Estimated by a model fitted to DFT

Q: What does ML-estimated r2SCAN+rVV10 give for YB2(10−11) (aluminium diboride type) covered by Ca(111) (remark: this method has passed no lab check, and failed one on pairs that react)?
A: The interfacial work of separation is 1.65 J/m².

Task: estimate the ML-estimated r2SCAN+rVV10 result for P213 CoSi(110) on P2/c ScTaO4(110) (remark: this method failed a lab check: work of separation).
Answer: interfacial work of separation 0.96 J/m²

Q: What does ML-estimated r2SCAN+rVV10 give for a ZrGe(001)/LaGa2(0001) junction?
A: The interfacial work of separation is 2.04 J/m².

Q: What does ML-estimated r2SCAN+rVV10 give for an AuSn4(010)/NdCd(111) junction?
A: The interfacial work of separation is 2.14 J/m².

Q: What does ML-estimated r2SCAN+rVV10 give for LaInO3(001) (orthorhombic perovskite type) covered by Ir(001) (remark: this method failed a lab check: a work of adhesion's change between two substrates)?
A: The interfacial work of separation is 2.21 J/m².

Task: estimate the ML-estimated r2SCAN+rVV10 result for a Ta5N6(0001)/SrMg2As2(0001) junction (remark: this method failed a lab check: work of separation).
Answer: interfacial work of separation 2.22 J/m²

Task: estimate the ML-estimated r2SCAN+rVV10 result for a TiTc(100)/Ba3TiS5(001) junction (remark: this method failed a lab check: work of separation).
Answer: interfacial work of separation 1.37 J/m²

Q: What does ML-estimated r2SCAN+rVV10 give for a Pt3Ge(112)/ScPt3(110) junction?
A: The interfacial work of separation is 3.8 J/m².

Task: estimate the ML-estimated r2SCAN+rVV10 result for a Fe(111)/SrSn2As2(0001) junction.
Answer: interfacial work of separation 2.64 J/m²

Q: What does ML-estimated r2SCAN+rVV10 give for a PtCoO2(01-12)/TmAu(110) junction?
A: The interfacial work of separation is 3.32 J/m².

Task: estimate the ML-estimated r2SCAN+rVV10 result for a CaAg(010)/PtSn2(110) junction.
Answer: interfacial work of separation 1.77 J/m²

Q: What does ML-estimated r2SCAN+rVV10 give for Pnma ZrPtGe(100) on Pmn21 Cu2CdSiS4(010) (remark: this method failed a lab check: work of separation)?
A: The interfacial work of separation is 1.84 J/m².

Task: estimate the ML-estimated r2SCAN+rVV10 result for Pm-3m PaIr3(100) on F-43m CdS(100) (remark: this method failed a lab check: work of separation).
Answer: interfacial work of separation 2.78 J/m²

Task: estimate the ML-estimated r2SCAN+rVV10 result for a ScPt3(110)/WSi2(110) junction.
Answer: interfacial work of separation 4.63 J/m²

Task: estimate the ML-estimated r2SCAN+rVV10 result for a tetragonal BaTiO3(100)/Li3N(11-20) junction.
Answer: interfacial work of separation 2.86 J/m²

Q: What does ML-estimated r2SCAN+rVV10 give for a HoS(100)/hexagonal MoS2(0001) junction (remark: this method failed a lab check: work of separation)?
A: The interfacial work of separation is 0.89 J/m².

Task: estimate the ML-estimated r2SCAN+rVV10 result for HfO2(210) (polar orthorhombic hafnia structure) covered by Ba(110) (remark: this method failed a lab check: a work of adhesion's change between two substrates).
Answer: interfacial work of separation 1.33 J/m²

Task: estimate the ML-estimated r2SCAN+rVV10 result for an AgGaS2(101)/BaCu2O2(101) junction.
Answer: interfacial work of separation 1.52 J/m²

Q: What does ML-estimated r2SCAN+rVV10 give for a CoPt(101)/Ca4Sb2O(001) junction (remark: this method failed a lab check: work of separation)?
A: The interfacial work of separation is 1.78 J/m².

Task: estimate the ML-estimated r2SCAN+rVV10 result for P42/mnm TaO2(110) on Pm-3m LiTl(110).
Answer: interfacial work of separation 1.14 J/m²

Task: estimate the ML-estimated r2SCAN+rVV10 result for a HfGe2(010)/RuGe(100) junction (remark: this method failed a lab check: work of separation).
Answer: interfacial work of separation 3.07 J/m²

Task: estimate the ML-estimated r2SCAN+rVV10 result for a RuSb2(010)/ThOTe(001) junction.
Answer: interfacial work of separation 0.35 J/m²

Task: estimate the ML-estimated r2SCAN+rVV10 result for a TmIn3(111)/CuAu3(111) junction.
Answer: interfacial work of separation 2.24 J/m²

Q: What does ML-estimated r2SCAN+rVV10 give for a NbSe2(0001)/Sr2NI(0001) junction (remark: this method failed a lab check: work of separation)?
A: The interfacial work of separation is 0.17 J/m².

Q: What does ML-estimated r2SCAN+rVV10 give for a TiC(100)/KCl(100) junction (remark: this method failed a lab check: work of separation)?
A: The interfacial work of separation is 0.34 J/m².

Task: estimate the ML-estimated r2SCAN+rVV10 result for a tetragonal GeO2(101)/Mg4Nb2O9(0001) junction.
Answer: interfacial work of separation 1.04 J/m²

Task: estimate the ML-estimated r2SCAN+rVV10 result for a Pd7Se4(010)/ZrNi3(10-10) junction.
Answer: interfacial work of separation 3.12 J/m²

Q: What does ML-estimated r2SCAN+rVV10 give for NbSi2(0001) (C40 type) covered by Al3Sc(111) (remark: this method has passed no lab check, and failed one on pairs that react)?
A: The interfacial work of separation is 3.22 J/m².

Q: What does ML-estimated r2SCAN+rVV10 give for P4/nmm ZrS(001) on Fddd TiGe2(001)?
A: The interfacial work of separation is 1.29 J/m².

Q: What does ML-estimated r2SCAN+rVV10 give for SnO2(110) (rutile type) covered by Na(110) (remark: this method failed a lab check: a work of adhesion's change between two substrates)?
A: The interfacial work of separation is 1.85 J/m².

Q: What does ML-estimated r2SCAN+rVV10 give for a ScGe2(010)/Fe3O4(100) junction?
A: The interfacial work of separation is 2.32 J/m².

Q: What does ML-estimated r2SCAN+rVV10 give for a Ga2Te5(100)/CaF2(111) junction?
A: The interfacial work of separation is 0.21 J/m².